Surrogate-model predictions for real and hypothetical materials

Y16Hf7ZrCo8 (space group P213) was studied in ML-DFT-r2SCAN, where its ε″ (interband, 0.5 eV) equals 66.
Within ML-r2SCAN+rVV10 with HSE06 band edges, the tetragonal Cu2ZnGeSe4(101)/cubic GeTe(100) interface is found to have a conduction band offset E_c(Cu2ZnGeSe4) − E_c(GeTe) of -0.27 eV.
Within ML-DFT-r2SCAN, Ga4Mg3Pd (space group P4/mmm) is found to have an incompressibility K of 66 GPa.
an α-Pt2Si(101)/rhombohedral Ca2PI(0001) stack was studied in ML-r2SCAN+rVV10 with HSE06 band edges (remark: this method failed a lab check), where its hole barrier height equals 0.89 eV.
tetragonal Sr2ZrF8 (space group I-42m) was studied in ML-r2SCAN + spin-orbit coupling, where its spin splitting ΔE_VB equals 0.13 meV.
Within ML-DFT-r2SCAN, Au7B5 (space group C222) is found to have a root mean square (RMS) electron velocity on the Fermi surface of 6.18 ×10⁵ m/s.
Within ML-r2SCAN+U, tetragonal Ca3Fe2O6 (space group P-42m) is found to have an ab-plane hole mass of 1.51 m₀.
Within ML-DFT-r2SCAN, monoclinic Sr5ZnTe6 (space group C2/m) is found to have a non-SOC r2SCAN band gap of 1.82 eV.
Within ML-DFT-r2SCAN, rhombohedral CaPd4ZnS2 (space group R-3m) is found to have a ⟨ε_2^inter⟩ (800–2500 nm) of 21.2.
Within ML-DFT-r2SCAN, orthorhombic La2Zn3Ni2GeRu4 (space group Immm) is found to have a L* of 80.4.
triclinic Ge3TiO8 (space group P1) was studied in ML-r2SCAN shifted to the HSE06 gap, where its n(589 nm) equals 1.83.
Within ML-DFT-r2SCAN, triclinic Ba3SrMn8O8N8 (space group P1) is found to have an elastic tensor component C13 of 43 GPa.
Within ML-DFT-r2SCAN, tetragonal Ca4Eu2Sc2In3Si (space group P4/mmm) is found to have an elastic tensor component C44 of 30.9 GPa.
tetragonal K2LiBSb2 (space group I4/mmm) was studied in ML-r2SCAN+rVV10 shifted to the HSE06 gap, where its E_onset (direct absorption, α = 1/μm) equals 2.13 eV.
Within ML-DFT-r2SCAN, monoclinic MnV11N6H2 (space group Cm) is found to have a largest local moment of 2.86 μ_B.
Within ML-r2SCAN + spin-orbit coupling, triclinic Ba3(BTe3)P (space group P-1) is found to have a conduction-band spin splitting of 0.0 meV.